Machine-learning estimates, not calculations

## cubic LaH$_{2}$(111) deposited on trigonal Mg$_{3}$Sb$_{2}$(0001)
estimated r2SCAN+rVV10 results
remark: this method failed a lab check: work of separation
work of separation: 1.2 J/m2

## Cmcm TiSi2(001) on I4/mcm TlInTe2(110)
estimated r2SCAN+rVV10 results
remark: this method failed a lab check: work of separation
work of separation: 1 J/m2

## orthorhombic Ni$_{3}$B(011) deposited on monoclinic InTaO$_{4}$(110)
estimated r2SCAN+rVV10 results
remark: this method failed a lab check: work of separation
work of separation: 2 J/m2

## Fd-3m LuIr2(100) on F-43m CuCl(100)
estimated r2SCAN+rVV10 results
remark: this method failed a lab check: work of separation
work of separation: 2.9 J/m2

## I41/amd ThCl4(100) on R-3m Cs2O(0001)
estimated r2SCAN+rVV10 results
work of separation: 0.3 J/m2

## α-W(110) deposited on tetragonal CdZnTe$_{2}$(112) [zincblende (110)]
estimated r2SCAN+rVV10 results
remark: this method failed a lab check: work of separation
work of separation: 2 J/m2

## Bi(0001) coating on Zr-terminated ZrB$_{2}$(0001) (aluminium diboride structure)
estimated r2SCAN+rVV10 results
remark: this method has passed no lab check, and failed one on pairs that react
work of separation: 1.7 J/m2

## Fd-3m Ti2C(111) on 6H SiC(0001)A
estimated r2SCAN+rVV10 results
remark: this method failed a lab check: work of separation
work of separation: 5.6 J/m2

## cubic YPt$_{3}$(100) deposited on body-centered cubic Mo(110)
estimated r2SCAN+rVV10 results
work of separation: 5 J/m2

## orthorhombic ZrSi(001) deposited on loellingite FeAs$_{2}$(010)
estimated r2SCAN+rVV10 results
remark: this method failed a lab check: work of separation
work of separation: 1.9 J/m2

## TaN(11$\bar{2}$0) (P$\bar{6}$2m) deposited on cubic SrTl(100)
estimated r2SCAN+rVV10 results
work of separation: 2.7 J/m2

## rhombohedral B$_{13}$C$_{2}$(01$\bar{1}$2) deposited on trigonal BaZnO$_{2}$(0001)
estimated r2SCAN+rVV10 results
remark: this method failed a lab check: work of separation
work of separation: 2.3 J/m2

## orthorhombic CuSe$_{2}$(101) deposited on cubic NbRuSb(110)
estimated r2SCAN+rVV10 results
remark: this method failed a lab check: work of separation
work of separation: 2.1 J/m2

## tetragonal Hf$_{2}$Ge(211) deposited on tetragonal Ti$_{5}$Te$_{4}$(110)
estimated r2SCAN+rVV10 results
work of separation: 1.5 J/m2

## R-3m RbDyO2(10-14) on Fm-3m Rb2S(110)
estimated r2SCAN+rVV10 results
work of separation: 0.5 J/m2

## NiAl(110) coating on Sr-terminated SrVO$_{3}$(001) (cubic perovskite structure)
estimated r2SCAN+rVV10 results
remark: this method has passed no lab check, and failed one on pairs that react
work of separation: 1 J/m2

## orthorhombic PdGe(101) deposited on hexagonal Re(10$\bar{1}$1)
estimated r2SCAN+rVV10 results
work of separation: 4 J/m2

## Fm-3m HoN(100) on Pca21 ZrO2(110)
estimated r2SCAN+rVV10 results
work of separation: 1.7 J/m2

## α-Al(111) deposited on cubic SrHg(111)
estimated r2SCAN+rVV10 results
work of separation: 1.5 J/m2

## Pmn21 Ag3PS4(100) on R-3m BaTiF6(11-20)
estimated r2SCAN+rVV10 results
work of separation: 0.2 J/m2

## I4/mmm WSi2(110) on P63/mmc K3As(10-10)
estimated r2SCAN+rVV10 results
remark: this method failed a lab check: work of separation
work of separation: 1 J/m2

## cubic YZn(110) deposited on tetragonal ZnSnAs$_{2}$(110)
estimated r2SCAN+rVV10 results
remark: this method failed a lab check: work of separation
work of separation: 1.9 J/m2

## cubic TmAu(100) deposited on cubic CaO(100)
estimated r2SCAN+rVV10 results
remark: this method failed a lab check: work of separation
work of separation: 1.5 J/m2

## tetragonal BaNb$_{4}$O$_{6}$(100) deposited on monoclinic Ga$_{2}$O$_{3}$(100)
estimated r2SCAN+rVV10 results
remark: this method failed a lab check: work of separation
work of separation: 2.5 J/m2

## I-42m Cu2ZnGeS4(001) on Pnma Ba3GeO(010)
estimated r2SCAN+rVV10 results
work of separation: 1.1 J/m2

## P63/mmc Zr(0001) on I-42d MgSiAs2(110)
estimated r2SCAN+rVV10 results
remark: this method failed a lab check: work of separation
work of separation: 2.6 J/m2

## hexagonal YSi$_{2}$(10$\bar{1}$1) deposited on cubic TbHg(110)
estimated r2SCAN+rVV10 results
work of separation: 1.9 J/m2

## WC-type ZrTe(11$\bar{2}$0) deposited on tetragonal Ta$_{2}$Se(001)
estimated r2SCAN+rVV10 results
work of separation: 0.6 J/m2

## cubic BaSnO$_{3}$(110) deposited on PuBr3-type DyCl$_{3}$(010)
estimated r2SCAN+rVV10 results
work of separation: 0.4 J/m2

## cubic ZrRh$_{3}$(100) deposited on body-centered cubic Mo(100)
estimated r2SCAN+rVV10 results
work of separation: 5 J/m2

## hexagonal Pt$_{2}$Ge(10$\bar{1}$0) deposited on hexagonal Pd$_{2}$Ge(10$\bar{1}$0)
estimated r2SCAN+rVV10 results
work of separation: 3.7 J/m2

## tetragonal AlGaAs$_{2}$(100) [zincblende (110)] deposited on trigonal Si$_{3}$N$_{4}$(10$\bar{1}$0)
estimated r2SCAN+rVV10 results
work of separation: 1.8 J/m2